Rough figures, taken from calculations and perturbed at random

* baddeleyite-type HfO2, one Sn atom in place of a host Hf atom in the first coordination shell of S on the O sublattice: approximate HSE06 (remark: a level of S_O–Sn_Hf may be missing) transition level below conduction band (+4/+2) 3.68 eV
* wurtzite GaN (space group P63mc), S on N's site next to Sn on Ga's site: approximate HSE06 transition level below conduction band (+2/+1) 0.08 eV
* HfZrO4 (space group Pc), Ta atom occupying a Hf site next to the O vacancy, an ordered alloy: approximate HSE06 charge transition level (+1/0) below the conduction band minimum 1.01 eV
* zinc-blende GaSb, complex of a vacancy left by a missing Sb atom and an extra H atom between lattice sites at nearest-neighbour separation: approximate HSE06 (remark: v_Sb–H_i(-1) can rearrange into a lower defect; v_Sb–H_i can rearrange into a lower defect) E_C − ε(0/-1) -0.01 eV
* β-Si3N4 (space group P63/m), Mg atom occupying a Si site beside a C_Si substitution: approximate HSE06 energy of the 0/-1 transition below the conduction band bottom 3.49 eV
* A-type La2O3, nearest-neighbor pair of substitutional strontium on the lanthanum sublattice and nitrogen at an oxygen site: approximate HSE06 (remark: the host may rearrange around N_O–Sr_La(+1)) depth of the +1/-1 level below the CBM 2.9 eV
* cubic BN, nearest-neighbor pair of a V_B vacancy and C substituting for N: approximate HSE06 (remark: C_N–v_B can rearrange into a lower defect) -1/-2 thermodynamic level below the CBM 3.84 eV
* 2H-AlN, nearest-neighbour pair of substitutional Zn on the Al site and a single N vacancy: approximate HSE06 (remark: at or just beyond a band edge in HSE06) ε(-2/-3) measured down from the conduction band edge -0.17 eV
* β-Ga2O3, nearest-neighbor pair of N substituting for O and C in place of one O atom: approximate HSE06 distance of the +1/-1 level below the conduction band 1.21 eV
* silicon, Au on Si's site: approximate HSE06 (remark: at or just beyond a band edge in HSE06) energy of the +2/+1 transition below the conduction band bottom 1.35 eV
* SiGe, ordered as zinc blende (the real alloy is random), complex of a Sn_Ge substitution and interstitial F: approximate HSE06 E_C − ε(+1/-1) 1.1 eV
* 2H-WS2, Mo_W-H_i complex: approximate HSE06 +1/0 thermodynamic level below the CBM 0.83 eV